# Values estimated by a neural network for known or invented materials

ML-r2SCAN+rVV10 gives a-Si0.88B0.07W0.05OxNy (N/(N+O) = 0.45) (remark: a learned potential made the glass) an elastic modulus (E) of 139 GPa.
ML-r2SCAN with HSE06 band edges gives α-FeSi2 on AlN(000-1) (remark: this method failed a lab check) an n-type Schottky barrier of 1.00 eV.
ML-HSE06+SOC gives GaAs0.625Sb0.375/AlP on GaAs(001) (remark: this method failed a lab check) a VBO (GaAs0.625Sb0.375 relative to AlP) of 1.49 eV.
ML-r2SCAN+rVV10 predicts that hexagonal In7GaTe3Se16S (P-6m2) has a modulus of elasticity in shear of 14.5 GPa.
ML-r2SCAN+rVV10 predicts that monoclinic GdBiBr6 (C2) has a valence-band hole effective mass of 1.93 m_e.
ML-DD-RSH-CAM with spin-orbit coupling gives monoclinic KNaLiTlF6 (P2_1) an estimated band-gap energy of 9.11 eV.
an ML model of a dielectric-dependent hybrid+SOC gives a KNbO3/SrZrxTi1−xO3 (x = 0.75) heterostructure, pseudomorphic on PbSnO3(001) (remark: this method failed a lab check) a VBO (KNbO3 relative to SrZr0.75Ti0.25O3) of 0.52 eV.
ML-r2SCAN+rVV10 with HSE06 band edges predicts that Zn vacancy in Ba2Zn4Te3Se4 (I-42d) (in the growth that favours it most) (remark: further charges may be stable) has a formation energy for E_F in the middle of the band gap of 0.58 eV.